Estimates, from a fitted model

Columns: ML-estimated enthalpy of formation [eV per atom]; ML-estimated atomic volume [Å^3]
Os3U5: -0.19 20.2
PoBr4: -0.53 35.2
PuNaRb2Br6: -2.0 36.1
CuUO4: -2.5 12.98
NiUO4: -2.6 12.05
Sn3Ni2Th: -0.55 20.8
PuMg: -0.12 26.2
IrPa: -1.0 20.8
U0.47Ti2.53O6: -3.4 11.24
NpNa4S5: -1.4 22.7
Sr2Np: 0.07 42.8
PoBr2: -0.45 34.0
W2Am2O9: -2.9 13.04
UBr2O (Pbam, No. 55): -2.5 25.8
PaF4: -4.0 14.21
UNa2GeO6: -2.6 13.95
Cu4U3K6C6O28: -2.1 14.45
TbCs2PoBr9: -1.5 37.9
USF4: -3.1 17.30
Mn4ThSc2: -0.17 18.35
UV6Mg6: 0.09 18.26
La2ThO5: -3.9 16.35
AmMoAs3: -0.73 19.94
CrU2N2: -1.2 14.33